# ML estimates (not first-principles results)

ML-r²SCAN with HSE06's shift gives a-Ge41Se18S41 (at.%) (remark: a learned potential made the glass; this method failed a lab check) an estimated Tauc gap of 1.54 eV.